crystal; space group; case; functional; remark; result
YSeF; P-6m2, hexagonal; -; ML-r²SCAN; -; average electron effective mass 0.38 m_0
AlAs (110) contacted by VIr3; -; -; ML-r²SCAN; -; interface energy 1.06 J m⁻²
BaMg3(HfO3)4; Pm, monoclinic; barium-on-magnesium antisite, under the most favorable growth conditions for the defect; ML-r2SCAN with HSE06 band edges; further charges may be stable; formation energy (EF = Eg/2) 2.79 eV
Ca2YBiO6; Pmmm, orthorhombic; temperature: 300; ML-r²SCAN; -; average LTC at 300 K excluding isotope scattering, from r2SCAN Boltzmann transport calculations 2.86 W/m·K
CuHg2GaS4; I-4, tetragonal; -; ML-HSE; -; predicted energy band gap 0.97 eV
Ge (111) contacted by HfSi2; -; -; ML-r²SCAN; -; interface energy 0.72 J m⁻²
SnPS3 in bilayer form; -; -; ML-r2SCAN+rVV10; this method failed a lab check; work of separation 0.241 J m⁻²
a-Te–Bi–Hf–Si–O (16.5 at.% Te, 15.4 at.% Bi, 2.9 at.% Hf, 1.1 at.% Si and 64.1 at.% O); -; -; ML-r²SCAN; a learned potential made the glass; static dielectric constant 23.5